Approximate values: calculated results with some random noise added.

The hole barrier from the lower sheet into the upper for a palladium diselenide/In2Se3-oct van der Waals heterostructure (remark: this method failed a lab check: barrier for holes), according to approximate r²SCAN+rVV10 with HSE06 band edges, is -1.20 eV.
Approximate r²SCAN+rVV10 with HSE06 band edges hole barrier from the lower sheet into the upper for a bismuth oxychloride/antimonene van der Waals heterostructure (remark: this method failed a lab check: barrier for holes): about 3.3 eV.
For SnSe2 on MoSeTe (remark: unreliable, as it has next to no gap; this method failed a lab check: barrier for holes), the hole barrier from the lower sheet into the upper expected from approximate r²SCAN+rVV10 with HSE06 band edges is about 0.78 eV.
Note that the approximate r²SCAN+rVV10 with HSE06 band edges hole barrier from the lower sheet into the upper for a molybdenum diselenide/platinum diselenide van der Waals heterostructure (remark: this method failed a lab check: barrier for holes) is 0.1 eV.
With the approximate r²SCAN+rVV10 with HSE06 band edges functional, the hole barrier from the lower sheet into the upper for BiOCl on PdS2 (remark: this method failed a lab check: barrier for holes) works out to 1.46 eV.
If approximate r²SCAN+rVV10 with HSE06 band edges is used for a lanthanum oxyiodide/hafnium disulfide van der Waals heterostructure (remark: this method failed a lab check: barrier for holes), the resulting hole barrier from the lower sheet into the upper is -0.40 eV.
The value we adopt for the approximate r²SCAN+rVV10 with HSE06 band edges hole barrier from the lower sheet into the upper of PtTeS on ZrS2 (remark: this method failed a lab check: barrier for holes) is about -0.80 eV.
Applied to a molybdenum disulfide/copper tungsten sulfide van der Waals heterostructure (remark: this method failed a lab check: barrier for holes), approximate r²SCAN+rVV10 with HSE06 band edges gives the hole barrier from the lower sheet into the upper as -0.03 eV.
The approximate r²SCAN+rVV10 with HSE06 band edges prediction for the hole barrier from the lower sheet into the upper of BiOCl on MoSe2 (remark: this method failed a lab check: barrier for holes) is about 2.15 eV.
Checked the approximate r²SCAN+rVV10 with HSE06 band edges hole barrier from the lower sheet into the upper for a lanthanum oxychloride/zirconium diselenide van der Waals heterostructure (remark: this method failed a lab check: barrier for holes) and got 1.7 eV.
At the approximate r²SCAN+rVV10 with HSE06 band edges level, the hole barrier from the lower sheet into the upper for a platinum diselenide/tungsten ditelluride van der Waals heterostructure (remark: this method failed a lab check: barrier for holes) is about 0.62 eV.
Next is a W0.5Mo0.5Se2/hafnium diselenide van der Waals heterostructure (remark: this method failed a lab check: barrier for holes), where approximate r²SCAN+rVV10 with HSE06 band edges puts the hole barrier from the lower sheet into the upper at about -0.17 eV.
In this work, the hole barrier from the lower sheet into the upper for a W0.75Mo0.25Se2/PtTeSe van der Waals heterostructure (remark: this method failed a lab check: barrier for holes) at the approximate r²SCAN+rVV10 with HSE06 band edges level is about -0.65 eV.
